Compound, Symmetry, Method, Remark, Result
Ga3In2LaTe9(010) surface, "Cc, No. 9", an ML model of the study of adsorption in HSE06+D4 (starting from r²SCAN+rVV10's structures), -, energy of adsorption of hydrogen from D4-corrected HSE06 0.25 eV
NaSn2P3O12(01-12) surface, "R-3c, No. 167", ML-r²SCAN+rVV10, -, IP 7.73 eV
CaNi2V2O8, "R-3, No. 148", ML-r²SCAN+U, without LO-TO splitting, highest optical phonon frequency at Γ 939 cm-1
V2CuO4, "R-3m, No. 166", ML-r²SCAN, -, plasma frequency 1.16 eV